Formula & Symmetry & System & Theory & Electron effective mass [electron masses] \\
\hline
Ge$_7$K$_6$Si$_2$Zn$_3$ & #63 & - & ML-r²SCAN & 0.60 \\
AuCdF$_5$ & #2 & - & ML-r²SCAN & 3.1 \\
MnO$_{12}$SbV$_2$W & #9 & - & ML-r²SCAN & 3.6 \\
CaCdP$_2$Rb$_2$ & #72 & - & ML-r2SCAN+rVV10 & 0.238 \\
SrAl2(WO3)4 & C2/c & - & ML-r²SCAN & 7.1 \\
AgAl$_3$P$_2$Te$_2$ & #115 & - & ML-r2SCAN+rVV10 & 0.48 \\
AgBiP$_2$S$_6$ & #4 & carriers: both & ML-HSE06 with spin-orbit coupling where it matters, over all directions & 1.03 \\
B$_2$Ba$_3$Gd$_4$O$_{15}$PuRb$_2$ & #166 & - & ML-HSE06 with spin-orbit coupling where it matters, over all directions & 10.4 \\
CsSrF3 & Pm-3m & - & ML-r²SCAN & 0.46 \\
Li2ZnB6O11 & C2/c & - & ML-r²SCAN & 0.70 \\
In2NpBr5Cl & I4mm & - & ML-r2SCAN+rVV10 & 15.2 \\
Li$_2$O$_6$SbTa & #225 & - & ML-r2SCAN+U & 0.62 \\
BiFMg$_2$Se$_3$ & #7 & - & ML-r2SCAN+rVV10 & 0.35 \\
Ag$_2$Se$_2$Sr & #62 & - & ML-r2SCAN+rVV10 & 0.178 \\
ClFFr$_2$ & #129 & - & ML-r2SCAN+rVV10 & 0.37 \\
AlBr$_3$Cl$_3$InNaU & #46 & - & ML-r2SCAN+U+rVV10 & 1.52 \\
SrZnSb & C2/m & - & ML-r2SCAN+rVV10 & 0.38 \\
C$_{19}$H$_{13}$Br$_5$O$_2$ & #9 & - & ML-r2SCAN+rVV10 & 6.6 \\
AgCa$_2$O$_6$Os & #146 & - & ML-r²SCAN & 2.54 \\
Li$_2$MgN$_2$Zn & #160 & - & ML-r2SCAN, without spin-orbit coupling & 0.234 \\
F$_{12}$Rh$_3$Si$_2$Sn & #9 & - & ML-r2SCAN+U & 9.6 \\
NiMnAl2O6 & Pna21 & - & ML-r2SCAN+U & 4.9 \\
K2TiO2S & P-1 & - & ML-r2SCAN+rVV10 & 4.3 \\
FrMnCl3 & P63/mmc & - & ML-r2SCAN+U+rVV10 & 4.7 \\
C$_6$H$_5$InN$_2$S & #19 & - & ML-r2SCAN+rVV10 & 4.4 \\
Ag$_4$AuO$_8$PaPb$_2$ & #4 & - & ML-r²SCAN & 1.27 \\
HfO$_3$Tl$_2$ & #63 & - & ML-r2SCAN+rVV10 & 0.44 \\
CuH$_2$O$_6$Th$_2$ & #14 & - & ML-r²SCAN & 13.5 \\
AlMg$_2$O$_6$Sb & #14 & - & ML-r2SCAN+U & 0.41 \\
ZrRu2O6 & P42/nmc & - & ML-r²SCAN & 1.61 \\
CsK2Rb3Li2H8 & Cm & - & ML-r²SCAN & 0.71 \\
Ce3Sm2Gd5I4Cl6O10 & P4mm & - & ML-r2SCAN+rVV10 & 5.1 \\